Surrogate-model predictions for real and hypothetical materials

H28C21N7O9 in P-1, triclinic by ML-r2SCAN meta-GGA => electron effective mass 15.0 m_e